At the ML-r²SCAN+rVV10 level, the HfSe2 monolayer/Tl(10-10) interface shows an unrelaxed work of adhesion of 0.5 J m-2.
According to an ML model of a dielectric-dependent hybrid + SOC, the interface of PbTiO3 with Sr0.5Pb0.5Sn0.5Ge0.5O3, pseudomorphic on GdScO3(001) (remark: this method failed a lab check) has a ΔEv (PbTiO3 relative to Sr0.5Pb0.5Sn0.5Ge0.5O3) of 0.6 eV.